Provenance: each value below was estimated by a machine-learned model emulating the named method, and none was calculated or measured. Some random noise has been added.

We consider Cr(110) on Si2N2O(010) (sinoite structure) with Cr at 1/4 monolayer coverage where the two meet (remark: this method failed its lab check), for which the ML-r2SCAN+rVV10 impurity-modified work of separation is about 2.9 J/m².
The value we adopt for the ML-r2SCAN segregation energy (dopant energy at the best interface site minus that inside the semiconductor) of interstitial Co at the Si(001) face beneath a layer of Zr5Ge3 (remark: an idealized interface) is about -3.6 eV.
The neutral-pair binding energy obtained with ML-HSE06 for the H_O substitutional defect and substitutional H on the O site in adjacent positions in the cuprite Cu2O lattice is about 0.4 eV.
With the ML-r2SCAN functional, the segregation energy (dopant energy at the best interface site minus that inside the semiconductor) for the S_i defect at the Au/Ge(001) interface (remark: an idealized interface) works out to -1.0 eV.
If you need the segregation energy per atom (most stable interface position minus a position inside the semiconductor) for interstitial Hf at the interface that Si(001) forms with Zr3In (remark: an idealized interface), ML-r2SCAN gives about -2.98 eV.
The short answer is that the ML-HSE06 pairing energy (isolated neutral defects minus neutral pair, positive if bound) for a complex of interstitial N and one Cd atom in place of a host Ge atom at nearest-neighbour separation in SiGe, ordered as zinc blende (the real alloy is random) is 1.8 eV.
What does ML-HSE06 give for the pair binding energy (energy of the isolated neutral defects minus that of the neutral pair) of the centre in GaSb resulting from the capture of a single Nb interstitial by a vacant Ga site? about 2.52 eV.
For the nearest-neighbour pair of an extra Li atom between lattice sites and substitutional Bi on the S site in ZnS, ML-HSE06 gives the pair binding energy (neutral charge states, negative if unbound) as about 2.6 eV.
The bulk-to-interface transfer energy (dopant energy at the best interface site minus that in the semiconductor) that ML-r2SCAN assigns to the VGe2 (CrSi2 type)/Ge(110) interface with substitutional Sb (remark: an idealized interface) is -1.3 eV.
In this work, the segregation energy (best interface site versus semiconductor bulk, negative values favour pile-up) for an extra Co atom between lattice sites at the interface that Si(110) forms with IrGa (relaxed from COD 1523837) (remark: an idealized interface) at the ML-r2SCAN level is -1.85 eV.
For a system consisting of the vacancy-dopant cluster As3SeV in germanium, the ML-HSE06 vacancy-dopant cluster binding energy (amount by which the neutral cluster lies below all its isolated neutral parts) is 6.9 eV.
We consider the nearest-neighbour configuration of a single Si atom replacing Cu and Pd occupying one Cu site in cuprite Cu2O, for which the ML-HSE06 pair binding energy (neutral charge states, negative if unbound) is 2.3 eV.
